Compound  Space group  System  Theory  Remark  Result
Y2CuThO6  P4/mmm  -  ML-r2SCAN  -  shear modulus 78 GPa
hexagonal ScB2(10-11) deposited on TiSi2(021) (Cmcm), coincidence cell 3  -  -  ML-r²SCAN+rVV10  this method failed a lab check  interface separation energy 2.75 J/m²
GaAs/In0.1875Ga0.8125Sb heterostructure grown on InP(001)  -  -  ML-HSE06 + spin-orbit coupling  this method failed a lab check  conduction band lineup (second layer measured from the first layer) 0.52 eV
C3H4KN9O3  P-1  -  ML-r²SCAN+rVV10  -  shear modulus 8.9 GPa
Nd4Dy3TmGa6Sn2  Cm  -  ML-r2SCAN  -  bulk modulus B 68 GPa
Sc5AgHg2  I4/mcm  -  ML-r2SCAN  -  E_form -0.33 eV atom⁻¹
Al0.1875Ga0.8125As/Al0.0625Ga0.9375As0.75Sb0.25 heterostructure grown on GaAs(001)  -  -  ML-HSE06 + spin-orbit coupling  this method failed a lab check  valence band lineup (first layer measured from the second layer) -0.47 eV
amorphous Ge16Sb6Ta78  -  -  ML-r²SCAN+rVV10  a learned potential made the glass  Young modulus 151 GPa
Sr2FeTaO6  P2_1/c  vacancy-mediated O self-diffusion, ion charge: -2, path: the easiest  ML-r²SCAN+U on a learned potential's paths  -  activation barrier for hopping 0.82 eV
KNiH9C2O10  P-1  -  ML-r²SCAN+U  -  shear modulus 14.0 GPa
Rb2KAg3As2  R-3m  -  ML-r²SCAN+rVV10, quasi-harmonic to first order  -  mean linear thermal expansion coefficient at room temperature from r2SCAN 23.3 10⁻⁶/K
Rb5K2Ag8V5O20  C2  -  ML-r²SCAN+rVV10, averaged at 300 K  -  average effective mass of holes 1.99 m_0
Mg3La on ZnO(10-10)  -  -  ML-r2SCAN  -  interfacial energy -6.27 J/m²
hexagonal Nb5N6(0001)/cubic PbSe(111) Schottky contact  -  -  ML-r²SCAN+rVV10 with HSE06 band edges  this method failed a lab check  electron injection barrier -0.67 eV
Sr2NiRuO6  I4/m  -  ML-PBEsol+U  without LO-TO splitting  highest optical phonon frequency at Γ 721 1/cm
orthorhombic AuSn4(001)/orthorhombic GeAsSe(001) Schottky contact, coincidence cell 2  -  -  ML-r²SCAN+rVV10 with HSE06 band edges  this method failed a lab check  electron injection barrier 0.69 eV
Sc2Hg2GeSe4S4  P2_1/c  at T = 300 K  ML-r²SCAN+rVV10  -  monoisotopic lattice thermal conductivity 0.77 W/mK
β-Al0.75In0.25GaO3/β-Al1.5Ga0.5O3 heterostructure grown on β-AlIn0.5Ga0.5O3(−201)  -  -  an ML model of a dielectric-dependent hybrid + spin-orbit coupling  this method failed a lab check  valence band lineup (first layer measured from the second layer) 0.39 eV
a-Ge6Sb7Se87  -  -  an ML model of a learned potential  -  density 4.27 g/cm3
ScNbO4  C2/m  Nb-site vacancy  ML-HSE06  further charges may be stable  (0/1−) defect level above the top of the valence band 2.00 eV
FeSnNbO6  P4_2nm  -  ML-HSE06  -  estimated band-gap energy 3.30 eV
La5AgTe4  I4/m  -  ML-r2SCAN  -  shear modulus 25.9 GPa
Ba2Zn2As2O  P6_3/mmc  -  ML-r2SCAN  -  static relative permittivity 19.3
Hf2Ta8SbN  P312  -  ML-r2SCAN  -  E_form -0.31 eV atom⁻¹